| formula | symmetry | method | result |
|---|---|---|---|
| AlCr(BO3)2 | R-3 | ML-r²SCAN+U and HSE06 | ε(0) 8.1 |
| monoclinic LaNbO$_4$(010)/tetragonal Cu$_2$CdGeSe$_4$(001) | - | ML-r²SCAN+rVV10 with HSE06 band edges | valence band offset (LaNbO$_4$ relative to Cu$_2$CdGeSe$_4$) -3.09 eV |